Surrogate-model predictions

Task: estimate the surrogate HSE06 result for a nearest-neighbor pair of a S_N substitution and F substituting for N in bulk hexagonal BN.
Answer: binding energy (positive if they attract) (F_N(+2) + S_N(+1) → F_N–S_N(+3)) -1.71 eV

Task: estimate the ML-estimated HSE06 result for a complex of Nb on the Si sublattice and substitutional Al on the Si site at nearest-neighbour separation in 4H-SiC [P63mc].
Answer: neutral-state association energy 2.24 eV